Machine-learning estimates, not calculations

According to ML-predicted HSE06, the Mg–Y complex (MgSi–YSi) in alpha-quartz silica in No. 154 (remark: shallow levels aren't counted) has a transition level above valence band (0/-1) of 2.6 eV. At the ML-HSE06 level, K on Zr's site next to Li on Hf's site in HfZrO4 in Pc (an ordered alloy) shows a binding energy (positive if they attract) (between neutral defects) of 2.23 eV. At the ML-predicted HSE06 level, Sc on Zr's site next to Te on O's site in monoclinic ZrO2 in P21/c shows a binding energy (positive if they attract) (Fermi level at the conduction band's bottom) of 0.35 eV. According to ML-HSE06, Ge on Al's site next to W on Al's site in alpha-Al2O3 in R-3c has a binding energy (positive if they attract) (Ge_Al(+1) + W_Al(+1) → Ge_Al–W_Al(+2)) of -0.35 eV.